Estimates, from a fitted model

For each compound: ML-estimated volume per atom [Å³]; ML-estimated Debye temperature [K]
RbGaBr4 = 35.6 124
Pca21 NaC3Cl7O3 = 21.7 183
C2/m Ba₂PdTi₂O₈ = 14.35 360
B₃H₁₂TiN₄O = 9.35 341
SrCoPF = 16.59 375
Zr₀.₇Cr₀.₃N₀.₇₃ = 12.24 545
Pnn2 Eu₂B₅FO₉ = 11.04 481
NaCrP₂O₇ = 11.69 553
P21/c AsH2N = 12.70 233
SrTiV₂O₈ = 14.07 425
Rb₆.₅₈Na₀.₄₂NbIn₃As₅ = 33.9 155
Ca₂CrPbO₆ = 15.11 309
K₃VPO₈ = 15.33 323
Cu₄OF₆ = 11.47 350
Ir₀.₀₅Co₀.₉₅Ge = 12.98 396
Pr₃BGaCl₂.₈F₀.₂ = 23.5 261
Na3GdAl4Cr6O27 = 13.38 435
S₀.₉₅Te₀.₀₅ = 26.1 181
BaP₇ = 22.8 281
P₃H₆AuN₂ClO = 13.93 213
P21/c C5H3ClNSe = 13.18 219
Nd₂₁Mn₈Sb₇C₁₂ = 21.5 263
Rb₂FeNiC₆Au₆ = 19.39 184
CsNdHC₂F₃ = 17.23 202